Estimates for ideal, clean interfaces

According to surrogate r2SCAN+rVV10, hexagonal LaCu2(0001)/orthorhombic FeAl6(001) has a work of separation of 3.13 J/m².